# Estimates from a network trained on simulations for materials that may not exist (not calculations)

ZrAuIn (F-43m) by ML-r2SCAN -> hole effective mass 1.1 m₀
C11H12FIP4O3 (P1) by ML-r2SCAN+rVV10 -> hole effective mass 8 m₀
BaCa8Ga9Ta3Si6O42 (C2) by ML-r2SCAN+U -> hole effective mass 10 m₀
CaCr2Se4 (Fd-3m) by ML-r2SCAN+rVV10 -> hole effective mass 2.5 m₀
Rb2MgCdF6 (P4/mmm) by ML-r2SCAN -> hole effective mass 1.8 m₀
Rb4CeNp3As2S10 (C2) by ML-r2SCAN+rVV10 -> hole effective mass 25 m₀
RbBiGeS4 (P21/c) by ML-r2SCAN+rVV10 -> hole effective mass 2.1 m₀
C16H16N2O4Se (C2/c) by ML-r2SCAN+rVV10 -> hole effective mass 9 m₀